# Approximate values from a learned model for materials that may not exist (not simulated directly)

ML-r2SCAN with HSE06 band edges gives a Ni₃Ga contact on SiGe(001) (remark: this method failed a lab check) an n-type Schottky barrier of 0.7 eV.
ML-r2SCAN gives the (021) surface of Ba2Ag3AuIn4 in P2221 a surface energy σ of 0.7 J m-2.
ML-HSE06 + spin-orbit coupling predicts that the Zn₀.₃₁₂₅Cd₀.₆₈₇₅Se/In₀.₂₅Al₀.₇₅As₀.₁₈₇₅Sb₀.₈₁₂₅ heterojunction on CdS₀.₁₂₅Se₀.₈₇₅(110) (remark: this method failed a lab check) has a band offset CBM(In₀.₂₅Al₀.₇₅As₀.₁₈₇₅Sb₀.₈₁₂₅) − CBM(Zn₀.₃₁₂₅Cd₀.₆₈₇₅Se) of 1.1 eV.
ML-r2SCAN predicts that amorphous Al59Si30Y8Sr3 oxide (remark: a learned potential made the glass) has a ΔEf of -3.1 eV/atom.
an ML model of a dielectric-dependent hybrid + spin-orbit coupling gives LaInO3/CaSnO3 on PrScO3(001) (remark: this method failed a lab check) a band offset CBM(CaSnO₃) − CBM(LaInO₃) of -1.2 eV.
ML-r2SCAN+U gives PbV₆O₁₁ in Cc, No. 9 a valence-band hole effective mass of 7 m_0.
ML-HSE06 predicts that Cs₃AgSn₄ in Pca2₁, No. 29 has a predicted band gap of 1.3 eV.
ML-HSE06 predicts that Mg₂GaPN₄ in I4̄, No. 82 has an ion-clamped dielectric constant of 4.2.
ML-r2SCAN predicts that Co2SiO5 in P4122 has a predicted band gap of 0.8 eV.
ML-HSE06 + spin-orbit coupling predicts that AlAs0.4375P0.5625/Al0.5625Ga0.4375As0.9375P0.0625 on GaP0.9375Sb0.0625(001) (remark: this method failed a lab check) has a band offset CBM(Al₀.₅₆₂₅Ga₀.₄₃₇₅As₀.₉₃₇₅P₀.₀₆₂₅) − CBM(AlAs₀.₄₃₇₅P₀.₅₆₂₅) of 0.3 eV.
ML-r2SCAN gives FrNaHfF6 in P-31c a valence-band hole effective mass of 19 m_0.
ML-r2SCAN predicts that Er₁₂Re₅C₁₅ in P6̄2m, No. 189 has a bulk modulus B0 of 151 GPa.